Approximate values from a learned model for real and hypothetical materials.

Si2SnO6 (P4_2/mnm) by ML-r2SCAN, quasi-harmonic to first order -> average linear CTE at room temperature (r2SCAN) 5.0 ppm/°C